# Output of a DFT surrogate for known or invented materials (not simulated directly)

formula; symmetry; theory; result
MoCo4Ge6; I-42m, tetragonal; ML-r2SCAN meta-GGA; bulk modulus 166 GPa
Ti4Nb4Ru; Fmmm; ML-r2SCAN meta-GGA; interband imaginary permittivity ε″ at 0.75 eV 76
Sn6NpOF15; Cc, monoclinic; ML-r²SCAN shifted to the HSE06 gap; direct absorption onset at α = 1 μm⁻¹ 2.79 eV
NaNb(AsO4)2; P2_1/m, monoclinic; ML-r²SCAN shifted to the HSE06 gap; refractive index along the c axis at 589 nm 1.87